Mn$_{2}$TaSrO$_{5}$ [P2$_{1}$/m, No. 11] by ML-r2SCAN+U => vibrational free energy (298 K) 21 meV/atom
In$_{3}$AgP$_{2}$Se$_{2}$ [P$\bar{4}$m2, No. 115] by ML-r2SCAN+rVV10 => vibrational free energy (298 K) -36 meV/atom